A fitted model's guesses for real and hypothetical materials (not simulated directly)

We ran ML-r2SCAN+rVV10 on C<sub>16</sub>H<sub>14</sub>IN<sub>3</sub>O<sub>2</sub> (P1) and found that its formation energy is -0.06 eV atom⁻¹.
When the In<sub>Cd</sub> defect in Ag<sub>2</sub>CdSiSe<sub>3</sub>S (Cm) is calculated with ML-r2SCAN+rVV10 with HSE06 band edges (remark: further charges may be stable), the E(0/-) - E<sub>VBM</sub> is 1.41 eV.
When Ca migration by the vacancy mechanism in Ca7Co3PW7O35 (Pnnm) (charge: 2, path: the easiest) is calculated with ML-HSE06 on a learned potential's paths, the activation energy for migration is 1.39 eV.
When Al2SnB2Mo3 (C2/c) is calculated with ML-r2SCAN, the bulk elastic modulus is 176 GPa.
When amorphous Mg<sub>44</sub>Fe<sub>24</sub>O<sub>23</sub>H<sub>9</sub> (2.764 g/cc) is calculated with ML-r2SCAN (remark: a learned potential made the glass), the static dielectric constant is 13.2.
When amorphous Ta<sub>54</sub>W<sub>46</sub> is calculated with ML-r2SCAN (remark: a learned potential made the glass; the modulus is about 15% above a fully relaxed glass's), the tensile modulus is 175 GPa.
When K<sub>2</sub>Ga<sub>2</sub>Se<sub>5</sub> (I-42m) is calculated with ML-r2SCAN+rVV10, without spin-orbit coupling, averaged at 300 K, over all directions, the mean hole effective mass m<sub>h</sub>* is 1.77 m_e.
We ran ML-r2SCAN+rVV10 on NaSrTmTe<sub>3</sub> (Cmcm) and found that its CBM effective mass is 0.48 m_e.
We ran ML-r2SCAN on Li<sub>8</sub>Eu<sub>2</sub>Bi (R-3m) and found that its estimated E<sub>g</sub> is 0.00 eV.
We ran ML-r2SCAN+rVV10 with HSE06 band edges on the Mn5Si3-type Ti<sub>5</sub>Si<sub>3</sub>(10-10)/cubic GaN(110) interface (remark: this method failed a lab check) and found that its n-type Schottky barrier is 0.65 eV.
We ran ML-r2SCAN on the (001) surface of CuRhGe2 (Cmcm) and found that its electron work function is 4.60 eV.
We ran ML-r2SCAN on Cs<sub>2</sub>CaTe<sub>2</sub> (Cmc2<sub>1</sub>) and found that its ε<sub>∞</sub> (r2SCAN) is 3.83.
When the neutral Va<sub>Bi</sub> defect in V<sub>2</sub>Ga<sub>6</sub>Ni<sub>4</sub>Bi<sub>3</sub> (R-3m) (Bi-rich growth conditions) is calculated with ML-r2SCAN, the energy of formation is 1.41 eV.
We ran ML-r2SCAN on La<sub>20</sub>GaFe<sub>7</sub>B<sub>24</sub> (R-3m) and found that its Drude plasma energy ħΩ_p is 1.34 eV.
We ran ML-r2SCAN on InZn<sub>2</sub>(BO<sub>3</sub>)Cl<sub>2</sub> (R32) and found that its static ε<sub>r</sub> is 8.6.
We ran ML-r2SCAN on Ti2Ta2In (R-3m) and found that its formation energy is -0.04 eV atom⁻¹.
When BaCuIr (P2<sub>1</sub>3) is calculated with ML-PBEsol, the bulk elastic modulus is 78 GPa.
We ran an ML model of a dielectric-dependent hybrid+SOC on CaTiO3/NaSbO3 on PbGeO3(001) (remark: this method failed a lab check) and found that its conduction-band edge of NaSbO<sub>3</sub> above that of CaTiO<sub>3</sub> is -1.19 eV.
When TlAlSe2 (I4/mcm) is calculated with ML-HSE06, the ε<sub>inf</sub> is 7.43.
We ran ML-r2SCAN on the (0001) surface of TiAlN2 (P63/mmc) and found that its surface formation energy is 2.20 J m-2.
When Cu<sub>9</sub>Ge<sub>2</sub>Sb<sub>3</sub>S<sub>13</sub> (P2<sub>1</sub>2<sub>1</sub>2<sub>1</sub>) is calculated with ML-r2SCAN+rVV10, the effective mass (holes) is 1.42 m_e.
We ran ML-r2SCAN+rVV10 with HSE06 band edges on the tetragonal V<sub>8</sub>N(110)/α-CaF<sub>2</sub>(111) interface (remark: this method failed a lab check) and found that its n-type Schottky barrier is 2.40 eV.
When amorphous Ge<sub>41</sub>Te<sub>40</sub>Se<sub>19</sub> is calculated with ML-r2SCAN+rVV10 (remark: a learned potential made the glass), the formation energy per atom (E<sub>form</sub>) is -0.01 eV atom⁻¹.
We ran ML-r2SCAN+rVV10 on C<sub>21</sub>H<sub>10</sub>BrClMnNO<sub>4</sub> (P-1) and found that its CBM effective mass is 9.5 m_e.